Estimates for ideal, clean interfaces

Fe(110) on Si3N4(0001) (β-silicon nitride structure) | surrogate r²SCAN+rVV10 (remark: this method failed its lab check) | work of separation 3 J/m^2
La(001) on TiO2(110) (rutile structure) | surrogate r²SCAN+rVV10 (remark: this method failed a lab check: a work of adhesion's change between two substrates) | work of separation 2.45 J/m^2
hexagonal V₂AlC(0001) covered by rhombohedral LiPb(101̄1) | surrogate r²SCAN+rVV10 | work of separation 2.81 J/m^2
hexagonal TaB₂(0001) covered by orthorhombic CrB(111) | surrogate r²SCAN+rVV10 | work of separation 5.28 J/m^2
Pt(111)/BaF₂(111) interface | surrogate r²SCAN+rVV10 (remark: this method failed a lab check: a work of adhesion's change between two substrates) | work of separation 0.63 J/m^2
I41/amd MoB(001) on Pm-3m YAg(100) | surrogate r²SCAN+rVV10 | work of separation 3.59 J/m^2
Al(111)/α-cristobalite-type SiO₂(001) interface | surrogate r²SCAN+rVV10 (remark: this method failed a lab check: a work of adhesion's change between two substrates) | work of separation 1.75 J/m^2
TiSi₂(021) (Cmcm) covered by cubic LaRu₂(110) | surrogate r²SCAN+rVV10 | work of separation 4.13 J/m^2
bcc V(110) covered by hexagonal Ho(101̄0) | surrogate r²SCAN+rVV10 | work of separation 3.26 J/m^2
rhombohedral NaNO₃(0001) covered by hexagonal BaAg₅(0001) | surrogate r²SCAN+rVV10 (remark: this method failed a lab check: work of separation) | work of separation 0.67 J/m^2
B2 TiRe(110) covered by cubic TiC(100) | surrogate r²SCAN+rVV10 | work of separation 4.61 J/m^2
cubic TbNiSb(110) covered by cubic SiC₂N₄(100) | surrogate r²SCAN+rVV10 | work of separation 1.28 J/m^2
cubic YPt₃(111) covered by hexagonal WB₂(0001) | surrogate r²SCAN+rVV10 | work of separation 5.15 J/m^2
hexagonal Co(0001) covered by cubic LiZn(110) | surrogate r²SCAN+rVV10 | work of separation 3.09 J/m^2
orthorhombic ScAlO₃(100) covered by cubic ZrO₂(110) | surrogate r²SCAN+rVV10 | work of separation 2.42 J/m^2
K(110)/rutile-type TiO₂(110) interface | surrogate r²SCAN+rVV10 (remark: this method failed a lab check: a work of adhesion's change between two substrates) | work of separation 1.32 J/m^2